Machine-learning estimates, not calculations

[ML-r2SCAN+rVV10] TiGe₂(010) (Fddd)/Th(100) (Fm3̄m) stack: ideal work of separation (W_sep) = 2.42 J m-2
[ML-r2SCAN+rVV10] V₃Sb(111) (Pm3̄n)/V₂O₅(001) (P2₁/m) stack (remark: this method failed a lab check: work of separation): ideal work of separation (W_sep) = 4.27 J m-2
[ML-r2SCAN+rVV10] Ti₃InN(111) (Pm3̄m)/MgAl₂Se₄(0001) (R3̄m) stack (remark: this method failed a lab check: work of separation): ideal work of separation (W_sep) = 0.9 J m-2
[ML-r2SCAN+rVV10] Lu₂Ti₂O₇(100) (Fd3̄m)/SrSe(100) (Fm3̄m) stack: ideal work of separation (W_sep) = 0.5 J m-2
[ML-r2SCAN+rVV10] Ti₃AlN(100) (Pm3̄m)/Ba₃MgNb₂O₉(011̄1) (P3̄m1) stack (remark: this method failed a lab check: work of separation): ideal work of separation (W_sep) = 3.33 J m-2
[ML-r2SCAN+rVV10] Na₂O(111) (Fm3̄m)/Zn₂V₂O₇(110) (C2/m) stack: ideal work of separation (W_sep) = 0.65 J m-2
[ML-r2SCAN+rVV10] LaOCl(001) (P4/nmm)/Cu₂S(101) (P4₃2₁2) stack: ideal work of separation (W_sep) = 0.33 J m-2
[ML-r2SCAN+rVV10] P4/mbm Hf3Si2(110) on Fm-3m Ni(100): ideal work of separation (W_sep) = 5.08 J m-2
[ML-r2SCAN+rVV10] In(110) (I4/mmm)/Ho₂O₂Se(011̄1) (P3̄m1) stack (remark: this method failed a lab check: work of separation): ideal work of separation (W_sep) = 0.71 J m-2
[ML-r2SCAN+rVV10] Immm V3B4(110) on Pm-3m NbO(100): ideal work of separation (W_sep) = 5.04 J m-2
[ML-r2SCAN+rVV10] Ni₂Si(101) (Pnma)/YSi(111) (Cmcm) stack: ideal work of separation (W_sep) = 2.88 J m-2
[ML-r2SCAN+rVV10] PdSi(101) (Pnma)/Ti₂AlC(0001) (P6₃/mmc) stack: ideal work of separation (W_sep) = 4.06 J m-2